## P4/mmm MnPt (101) on top of R3̄m Bi₂Te₃ (0001)
ML-r2SCAN+rVV10 with HSE06 band edges results
remark: this method failed a lab check
electron barrier: -0.80 eV